Estimates, from a fitted model

compound | ML-estimated mean atomic volume [Å³]
H1 Li1 O4 Te1 Zn1: 12.36
Al3 O8 Sm1 Zn2: 11.38
Ga1 Li1 O6 Ti2: 10.60
Ge4 Ni3 Tm1: 15.23
Mg5 Pr2 Sn1: 25.6
Fe0.92Co0.08Cl3: 23.5
H2 O23 S2 Se6 Sr4: 14.34
Al1 O4 Te1: 11.18
B7 H5 K2 O14 (P21/c): 10.48
TiCd3H2CO8: 11.26
K2 N2 O5 Sr1: 17.21
Pb3 S6 Sb2 (P-1): 25.5
BaH6C3SO6: 11.19
H2 O10 Sr1 V2 Zn3: 11.60
Au2 Ge1 Mn1: 16.47
H5 N9 O5 Re1: 11.38
I3 K1 O8 Sb6: 22.6
Cu0.95Zn0.05PH5O5: 9.17
Dy1 Mg1 O2: 11.93
C3 F1 N1 O6 Sb2 Zr1: 16.89
Ca2 Os3 Si5: 16.91
Al2 C2 Sr1: 14.11
Ca4 F1 Ge8 H16 Na1 O28: 10.83
Hg1 Li2 O6 S2 (Pbca): 13.84
F6 H3 S1 Sb1: 13.38
Cd1 N1 O7 Tb1 Te1: 12.90
Nd2 O6 Se1: 13.66
Be1 Co3 Cs1 O6: 12.90
K2 P2 S9 Sc2: 24.2
Br11 Mg2 Rb4 Sb1: 33.7
KB6H4I6O2: 23.3
Au2 Mg1: 17.25